# Values estimated by a neural network for materials that may not exist (not calculations)

formula	symmetry	method	remark	result
V2Fe3Ni4Sb4	Cm	ML-r²SCAN	-	formation energy -0.13 eV per atom
Ca3(PbO3)2Br2	C2/m	ML-HSE	-	estimated band gap 2.52 eV
ErSbWO6 (11-20) surface	P-31c	ML-r2SCAN+U	4f levels left out	ionization energy 6.06 eV
AgPb4	Ccce	ML-r²SCAN	-	plasma frequency 5.23 eV